Estimates, from a fitted model

For each compound: ML-estimated band gap [electron volts]; ML-estimated formation enthalpy per atom [eV/atom]; ML-estimated Debye temperature [K]; ML-estimated shear modulus [GPa]
Rb0.6Cs0.4PSe6: 2.2 -0.44 150 7.7
InSb13Te2Se9S10: 1.1 -0.27 190 15.0
NdAsS4: 2.4 -1.1 260 19.0
Hf0.58Zr0.42SiO4: 7.1 -3.5 640 108
C2H3Cl0.04O1.96: 5.0 -0.58 300 5.9
RbGeSbS4: 2.4 -0.70 190 10.6
Zn0.3Hg0.7Se: 0.47 -0.40 170 18.4
Te5Ga3Ag: 1.2 -0.40 190 18.9
In0.29Ga0.71P: 2.2 -0.48 390 46.3
Bi0.6Sb1.4S3: 1.4 -0.29 210 17.9
Zr2Fe2O7: 2.1 -2.8 560 84
InFe4Te4Se4: 0.25 -0.33 230 26.5
In1.5Cu0.5Se2.65: 1.1 -0.58 200 18.0
La3Y7W2O21: 3.5 -3.6 430 66
Rb2Nb0.7AgP0.3S4: 2.3 -1.0 180 9.2
Tb(AgTe)3: 0.60 -0.64 160 16.4
LaAl1.4Fe0.6BiO6: 2.6 -2.7 430 67
Ti2NaSi2O8: 3.8 -3.1 580 54
Ba3PrYS6: 2.7 -2.4 250 28.4
Ga2Fe: 0.34 -0.16 400 63
Te0.17MoSe1.83: 1.4 -0.73 250 34.6
Gd1.92Dy0.08InSbO7: 4.5 -2.8 450 84
K2InCoIr3O10: 0.38 -1.3 320 48.6
Fe1.8Mg0.4Al0.784Ga0.016O4: 2.1 -2.3 630 73
Cs3Cd2Cl6.25I0.75: 4.2 -1.8 160 8.9
Rb5SiP3: 1.6 -0.56 170 8.3
Ca0.4Sr0.6GeO3: 4.8 -2.7 450 51
La0.86Al1.14Se3: 2.2 -1.6 240 23.6
BaAg7P3O12: 2.8 -1.6 240 18.0
cubic Cd2Ru2S7 (Fd-3m): 0.9 -0.53 330 39.9
BaSrSnS4: 2.8 -1.7 220 17.5
NaNb3(SbO3)4: 2.8 -2.1 340 35.9